amorphous Al40Si34Y26 oxide | ML-r²SCAN (remark: a learned potential made the glass) | energy of formation (E$_{form}$) -3.24 eV atom⁻¹
IrV/a-HfO$_{2}$ stack, with 4.5 interfacial O atoms per nm² | ML-r²SCAN (remark: a learned potential made the glass; this method failed a lab check) | effective metal work function 4.65 eV